Calculated results with some random noise added

4H-SiC (P63mc), Ga_Si-Ti_Si complex by approximate HSE06 => defect-pair binding energy for Ga_Si(0) + Ti_Si(0) → Ga_Si–Ti_Si(0) 0.13 eV